Estimated by a model fitted to DFT

Vacancy-assisted diffusion of substitutional vanadium on Si sites in 4H-silicon carbide (q = -1) was studied in surrogate HSE, where its migration barrier equals 4.79 eV.